Machine-learning estimates for known or invented materials.

ML-HSE06 hybrid DFT run on LuIn2O4Br (space group P1) finished: estimated band gap with spin-orbit coupling = 3.10 eV
ML-r2SCANh run on monoclinic SrCaGa4O8 (space group P2_1) finished: estimated band gap with spin-orbit coupling = 4.61 eV